# Output of a DFT surrogate (not simulated directly)

| formula | method | remark | density [g/cm³] |
|---|---|---|---|
| amorphous ZrLaON (20 at.% Zr, 18.5 at.% La, 49.2 at.% O and 12.3 at.% N) | ML-r2SCAN+rVV10 | a learned potential made the glass | 5.8 |